AgMg6AlSn8(BO3)16 (R-3), neutral O vacancy, O-rich by ML-r2SCAN → formation energy E_f 4.6 eV
monolayer SnSe/Cd (0001) interface by ML-r2SCAN+rVV10 → unrelaxed W_sep 0.6 J/m2
monolayer SnS on Zn(0001) by ML-r2SCAN+rVV10 with HSE06 band edges (remark: this method failed a lab check) → n-SBH 0.9 eV
monolayer WSe2 on Ag(110) by ML-r2SCAN+rVV10 with HSE06 band edges (remark: this method failed a lab check) → n-SBH 0.5 eV
monolayer MoTe2/graphite interface by ML-r2SCAN+rVV10 → unrelaxed W_sep 0.3 J/m2
Sr3Zn4Bi2As4Os2 (I4/mmm) by ML-PBEsol → room-temperature resistivity 47 μΩ·cm
P21/m PbTi3O7(100) on F-43m ZnSe(110) by ML-r2SCAN+rVV10 (remark: this method failed a lab check) → work of separation per unit area 0.5 J/m2
Hf3TiAg2 (P4/mcc) by ML-r2SCAN → room-temperature resistivity 45 μΩ·cm
Ca5MgS6 (C2/m, no. 12), Mg-on-Ca antisite (Mg_{Ca}), growth conditions most conducive to defect formation by ML-r2SCAN+rVV10 with HSE06 band edges (remark: further charges may be stable) → E_form (EF at midgap) 0.1 eV
C30H34P2S2 (P1, no. 1) by ML-r2SCAN+rVV10 → hole effective mass mh* 9 m₀
cubic CdTe (110)/orthorhombic HfGeTe4 (010) stack, lattice match 2 by ML-r2SCAN+rVV10 with HSE06 band edges → valence band lineup (CdTe measured from HfGeTe4) -0.6 eV
SrPt3Ge2 (P6/mmm, no. 191) by ML-HSE06 → estimated energy gap 0.0 eV